These calculated values have been blurred a little, so none is exact

| Compound | Symmetry | Case | Theory | Remark | Result |
|---|---|---|---|---|---|
| 4H-SiC | - | Al–Be defect pair (Al_Si–Be_Si) | approximate HSE06 hybrid DFT | - | binding energy (positive if they attract) (Al_Si(-1) + Be_Si(-1) → Al_Si–Be_Si(-2)) -0.34 eV |
| monoclinic ZrO2 | P21/c | Mg on Zr's site next to Si on Zr's site | approximate HSE06 hybrid DFT | the host may rearrange around Mg_Zr–Si_Zr(+1); a lower state of Mg_Zr–Si_Zr(+1) may be missing | binding energy (positive if they attract) (Mg_Zr(0) + Si_Zr(+1) → Mg_Zr–Si_Zr(+1)) 0.91 eV |
| α-Al2O3 | #167 | Ga–Cu defect pair (Ga_Al–Cu_i) | approximate HSE06 hybrid DFT | the host may rearrange around Ga_Al–Cu_i(-1); the host may rearrange around Cu_i(-1) | binding energy (positive if they attract) (Ga_Al(0) + Cu_i(-1) → Ga_Al–Cu_i(-1)) 1.92 eV |
| wurtzite GaN | - | As–vacancy defect pair (As_N–V_N) | approximate HSE06 hybrid DFT | - | binding energy (positive if they attract) (between neutral defects) 0.91 eV |